Machine-learning estimates, not calculations

## 3C-silicon carbide in F-43m, cubic, V_Si-mediated F_Si diffusion, 1+ charge state
ML-estimated r²SCAN results
migration barrier: 5.85 eV

## monoclinic hafnium oxide in P21/c, monoclinic, iron–zirconium defect pair (Fe_Hf–Zr_Hf)
estimated HSE results
remark: shallow levels aren't counted
transition level below conduction band (+1/0): 4.96 eV

## alpha-Al2O3 in R-3c, Sn on Al's site next to interstitial C
surrogate HSE results
binding energy (positive if they attract) (Sn_Al(+1) + C_i(-1) → Sn_Al–C_i(0)): 1.29 eV